compound, functional, remark, work of separation [J/m2]
cubic TbHg(111) grown on cubic SrS(100), ML-r2SCAN+rVV10, this method failed a lab check, 1.0